Values estimated by a neural network for known or invented materials (not calculations)

Crystal; Symmetry; Theory; Result
CuNi6Au (131); C2/m; ML-r2SCAN meta-GGA; ΔE_S* (r2SCAN) -2.08 eV
Cr2VRu (110); Fm-3m; an ML model of the study of adsorption in HSE06 (starting from r²SCAN's structures); HSE06 adsorption energy of H -0.99 eV